Machine-learning estimates, not calculations

P6₃/mmc Mg₃BN₃(101̄2) covered by P2/c ZnWO₄(110)
functional: estimated r²SCAN+rVV10
separation work: 1.77 J/m²

R3̄m PdCoO₂(0001) covered by P2₁/m Ir₄Si₅(001)
functional: estimated r²SCAN+rVV10
separation work: 5.17 J/m²

Fd-3m C(111) on R-3 MnTiO3(0001)
functional: estimated r²SCAN+rVV10
separation work: 1.31 J/m²

P4/nmm BiOCl(001) covered by P4̄m2 InGaSb₂(001) [zincblende (100)]
functional: estimated r²SCAN+rVV10
separation work: 0.3 J/m²

R3̄c Cr₂O₃(011̄2) covered by Fm3̄m Cu(110)
functional: estimated r²SCAN+rVV10
remark: this method failed a lab check: work of separation
separation work: 1.66 J/m²

CuAu(101) bonded to HfSi₂(111)
functional: estimated r²SCAN+rVV10
remark: this method has passed no lab check, and failed one on pairs that react
ideal work of separation (W_sep): 2.51 J/m²

Pm3̄m Ba₃SnO(110) covered by Fd3̄m LaPt₂(110)
functional: estimated r²SCAN+rVV10
separation work: 1.8 J/m²

P6̄m2 TaN(101̄0) covered by I4₁/amd Sn(101)
functional: estimated r²SCAN+rVV10
separation work: 0.98 J/m²